Machine-learning estimates, not calculations

At the ML-predicted r2SCAN+rVV10 level, the Os (0001)/Sb2Te (0001) interface shows a work of separation of 2.21 J/m². At the ML-predicted r2SCAN+rVV10 level, the CdSiAs2 (110)/Cu2ZnGeSe4 (101) interface shows a work of separation of 0.74 J/m². According to ML-predicted r2SCAN+rVV10, V (110) in contact with TaSi2 (11−21) (remark: this method has passed no lab check, and failed one on pairs that react) has a work of separation of 4.7 J/m². According to ML-predicted r2SCAN+rVV10, the Sc3InN (100)/K2PtS2 (001) interface (remark: this method failed a lab check: work of separation) has a work of separation of 0.34 J/m². At the ML-predicted r2SCAN+rVV10 level, I4/mcm Fe2B(001) on R-3m Bi2Te2Se(0001) (remark: this method failed a lab check: work of separation) shows a work of separation of 1.68 J/m². According to ML-predicted r2SCAN+rVV10, the LaN (100)/AlInAs2 (001) [zincblende (100)] interface has a work of separation of 1 J/m². According to ML-predicted r2SCAN+rVV10, P-6m2 ZrTe(10-11) on Fm-3m NaCl(100) (remark: this method failed a lab check: work of separation) has a work of separation of 0.4 J/m². At the ML-predicted r2SCAN+rVV10 level, P2/c ScNbO4(110) on Pbca PdS2(001) shows a work of separation of 0.48 J/m². At the ML-predicted r2SCAN+rVV10 level, the LaRh2 (111)/Ag3Sn (100) interface shows a work of separation of 2.15 J/m². According to ML-predicted r2SCAN+rVV10, the HgPo (100)/AlGaN2 (010) [wurtzite (10-10)] interface (remark: this method failed a lab check: work of separation) has a work of separation of 1.01 J/m². According to ML-predicted r2SCAN+rVV10, the BaMoO3 (110)/Tb2O2Te (103) interface (remark: this method failed a lab check: work of separation) has a work of separation of 1.29 J/m². According to ML-predicted r2SCAN+rVV10, the LuMg (100)/ScNi2 (100) interface has a work of separation of 3.29 J/m².